{"formula": "Ba3Fe4O9", "sg": "P-1", "case": "O vacancy", "xc": "ML-r2SCAN with HSE06 band edges", "remark": "further charges may be stable", "transition level above valence band (+1/0) [eV]": 2.46}
{"formula": "GeO2", "sg": "P4_2/mnm, tetragonal", "case": "Cl substitutional on O", "xc": "ML-DD-RSH-CAM", "remark": "further charges may be stable", "transition level above valence band (+1/0) [eV]": 4.97}